However they are worded, all statements below give machine-learned estimates of the named method's results, not calculations or measurements. Some random noise has been added.

Here the interface segregation energy (lowest-energy interface site minus semiconductor bulk site) for a single N atom replacing Si at the interface of Si (111) with an overlayer of YSb (remark: an idealized interface) is given by estimated DFT (r2SCAN) as -2.8 eV.
The estimated hybrid DFT (HSE06) binding energy (positive if they attract) (between neutral defects) for an oxygen monovacancy adjacent to the oxygen self-interstitial in monoclinic zirconia (P21/c) is 7.0 eV.
The table lists the estimated hybrid DFT (HSE06) binding energy (positive if they attract) (between neutral defects) for a Mn-vacancy complex in cubic diamond (carbon) as 5.3 eV.
What does estimated hybrid DFT (HSE06) give for the pairing energy (neutral pair from neutral constituents, positive if bound) of Ba on B's site next to interstitial Fe in cubic BAs (F-43m)? 2.2 eV.
In the estimated hybrid DFT (HSE06) description of F on O's site next to interstitial Zr in rutile SnO2 (P42/mnm), the binding energy (positive if they attract) (between neutral defects) is -0.8 eV.
The estimated DFT (r2SCAN) value of the dopant segregation energy (best interface site relative to the semiconductor interior, negative if the interface is preferred) for interstitial S at the junction of TiPdGe and SiGe (001) (remark: an idealized interface) is about -3.36 eV.
Density functional theory with estimated DFT (r2SCAN) puts the segregation energy (final minus initial energy as the dopant leaves the semiconductor interior for the best interface site) for the HfRh (relaxed from COD 1522742)/Si (111) interface with a substitutional C atom (remark: an idealized interface) at -0.4 eV.
Property: trapping energy (energy released when the neutral cluster binds one more neutral interstitial); system: diamond-cubic Ge (#227) containing the Ru_i defect attached to the dopant-decorated vacancy Mg3V; estimated hybrid DFT (HSE06) value: about 2.0 eV.
Method: estimated r2SCAN+rVV10; property: relaxed film-substrate work of separation; structure: TaN (110) (rock salt type) covered first with N at 1 monolayer coverage and then with Sn (100) (remark: this method has passed no lab check, and failed one on pairs that react); value: about 0.3 J/m².
The estimated r2SCAN+rVV10 data give the interfacial work of separation for Sn (100)/B-ended aluminium diboride-type ZrB₂ (0001) with 5.3 C atoms per square nanometre between film and substrate (remark: this method has passed no lab check, and failed one on pairs that react) as 1.65 J/m².
Estimated DFT (r2SCAN) | an extra Mn atom between lattice sites in the interfacial region of NbB (relaxed from COD 1511254)/Si (111) (remark: an idealized interface) | interface segregation energy | about -1.9 eV
Note that the estimated DFT (r2SCAN) impurity-modified work of separation for K (110) on FeB-type TiSi (001) with an amount of Cr equivalent to 1.57 ML where the two meet (remark: not checked against measurements) is about 0.88 J/m².
Within the estimated hybrid DFT (HSE06) approximation, the association energy for neutral defects (positive means attraction) for the (Ag_{i}–Mo_{In}) defect complex in zincblende indium(III) phosphide (F-43m) takes the value about 0.2 eV.
Turning to Zn (0001) bonded to CrB-type NbB (111) with an amount of N equivalent to 1/2 ML in between (remark: this method has passed no lab check, and failed one on pairs that react), the estimated r2SCAN+rVV10 relaxed work of adhesion amounts to about 0.7 J/m².
For reference, the estimated DFT (r2SCAN) work of adhesion (energy per area to part the interface into relaxed surfaces, leaving the impurity where the energy is lower) for Ni (001) on delafossite-type PtCoO₂ (01-12) with an amount of H equivalent to 2/3 ML between them (remark: not checked against measurements) is about 1.8 J/m².
